Estimates, from a fitted model

For each compound: ML-estimated high-frequency dielectric constant; ML-estimated Debye characteristic temperature [K]; ML-estimated volume per atom V₀ [Å³]; ML-estimated melting temperature [K]
Eu3Cd6Sb7As is 16.9 177 29 1071
MnBi0.17Sb1.83Te4 is 30.1 165 30 890
TlLaS2 is 6.5 195 28 1495
Cs2Ni3S4 is 5.3 181 24 1277
KSb3 is 14.0 157 36 693
Al0.64In0.13Ga0.2185Ge0.0115N is 4.57 709 11.3 2166
Zn0.7Ni0.3Te (F-43m) is 11.3 210 26 1147
TiMn2Rh4O10 is 6.8 426 10.9 1732